Machine-learning estimates, not calculations

rutile-type RuO₂(100) on cubic CdSe(110); ML-estimated r2SCAN+rVV10 (remark: this method failed a lab check: work of separation); interface separation energy: 0.8 J/m²
cubic HfB₁₂(111) on cubic InAs(111)A; ML-estimated r2SCAN+rVV10 (remark: this method failed a lab check: work of separation); interface separation energy: 2 J/m²
Fm-3m PtIn2(111) on R-3m PtCoO2(0001); ML-estimated r2SCAN+rVV10; interface separation energy: 3.7 J/m²
hexagonal Ti₃Se₄(101̄0) on face-centered cubic Rh(111); ML-estimated r2SCAN+rVV10; interface separation energy: 2.4 J/m²
β-Co(100) on rhombohedral Ba₃Nb₂O₈(011̄2); ML-estimated r2SCAN+rVV10 (remark: this method failed a lab check: work of separation); interface separation energy: 0.7 J/m²
CaCu5-type YCo₅(0001) on tetragonal Ta₃B₂(110); ML-estimated r2SCAN+rVV10; interface separation energy: 4.8 J/m²
α-Ti₃AlC₂(0001) on cubic MgAu(110); ML-estimated r2SCAN+rVV10; interface separation energy: 3.3 J/m²
orthorhombic Cr₃C₂(001) on hexagonal Co(0001); ML-estimated r2SCAN+rVV10; interface separation energy: 4.9 J/m²
Pnma Ir2Si(100) on P63/mmc Hf3Al3C5(0001); ML-estimated r2SCAN+rVV10; interface separation energy: 4.5 J/m²
hexagonal close-packed Os(0001) on tetragonal NbPd₃(101); ML-estimated r2SCAN+rVV10; interface separation energy: 5.3 J/m²
tetragonal V₃B₂(100) on orthorhombic MgB₄(001); ML-estimated r2SCAN+rVV10 (remark: this method failed a lab check: work of separation); interface separation energy: 4.5 J/m²
Fm-3m PbTe(110) on P42/mnm TiO2(110); ML-estimated r2SCAN+rVV10; interface separation energy: 0.6 J/m²
Fm-3m Ni(110) on Im-3m Nb(110); ML-estimated r2SCAN+rVV10; interface separation energy: 4.6 J/m²
monoclinic Sr₂B₂O₅(101) on orthorhombic OsAs₂(010); ML-estimated r2SCAN+rVV10; interface separation energy: 0.4 J/m²
tetragonal YB₄(001) on hexagonal Zn(0001); ML-estimated r2SCAN+rVV10; interface separation energy: 2.2 J/m²
orthorhombic Y₃Ge₅(011) on tetragonal CdSnP₂(100); ML-estimated r2SCAN+rVV10 (remark: this method failed a lab check: work of separation); interface separation energy: 1.3 J/m²
B2 TbZn(100) on tetragonal Ni₂B(110); ML-estimated r2SCAN+rVV10; interface separation energy: 4.1 J/m²
P63/mmc Zn(10-10) on I41/amd CaCrO4(100); ML-estimated r2SCAN+rVV10 (remark: this method failed a lab check: work of separation); interface separation energy: 0.6 J/m²
Pm-3m TbHg(111) on R-3 MnTiO3(0001); ML-estimated r2SCAN+rVV10 (remark: this method failed a lab check: work of separation); interface separation energy: 2.7 J/m²
rhombohedral Pt₂Te₃(0001) on hexagonal ZrNi₃(0001); ML-estimated r2SCAN+rVV10; interface separation energy: 1.9 J/m²
rhombohedral CdCl₂(0001) on cubic NaCl(110); ML-estimated r2SCAN+rVV10; interface separation energy: 0.2 J/m²
orthorhombic Pd₂B(010) on hexagonal YCu₅(101̄0); ML-estimated r2SCAN+rVV10; interface separation energy: 3.1 J/m²
monoclinic ZnAs₂(100) on cubic SrTiO₃(100); ML-estimated r2SCAN+rVV10; interface separation energy: 0.6 J/m²
cubic Rb₂SnCl₆(110) on orthorhombic Sb₂Se₃(100); ML-estimated r2SCAN+rVV10; interface separation energy: 0.2 J/m²
Re(0001) on Ti2N(110) (anti-rutile structure); ML-estimated r2SCAN+rVV10 (remark: this method has passed no lab check, and failed one on pairs that react); work of interfacial separation per unit area: 3.8 J/m²
cubic LuPd(100) on pyrite CoS₂(100); ML-estimated r2SCAN+rVV10; interface separation energy: 4.6 J/m²
trigonal GeO₂(011̄1) on trigonal SiO₂(011̄1); ML-estimated r2SCAN+rVV10; interface separation energy: 2.5 J/m²
β-Ta₂N(0001) on tetragonal BaO₂(001); ML-estimated r2SCAN+rVV10 (remark: this method failed a lab check: work of separation); interface separation energy: 6.1 J/m²
monoclinic Pd₅B₂(201) on rutile-type IrO₂(100); ML-estimated r2SCAN+rVV10; interface separation energy: 2.5 J/m²
rutile-type TiO₂(101) covered by Os(0001); ML-estimated r2SCAN+rVV10 (remark: this method failed a lab check: a work of adhesion's change between two substrates); work of interfacial separation per unit area: 1.6 J/m²
orthorhombic YSi(111) on orthorhombic Ag₅SbS₄(110); ML-estimated r2SCAN+rVV10 (remark: this method failed a lab check: work of separation); interface separation energy: 1.5 J/m²
Fm-3m Cs2GeF6(111) on Pa-3 SrN2O6(111); ML-estimated r2SCAN+rVV10; interface separation energy: 0.2 J/m²